## SrZrxTi1−xO3 (x = 0.5)/KTaO3 (substrate: BiScO3(001))
an ML model of a dielectric-dependent hybrid + SOC results
remark: this method failed a lab check
barrier height for electrons going from SrZr0.5Ti0.5O3 to KTaO3: -0.78 eV

## La2Si2O7 (space group C2/m), F on O's site
ML-r²SCAN with HSE06 band edges results
remark: further charges may be stable
E(1+/0) - E_VBM: 5.24 eV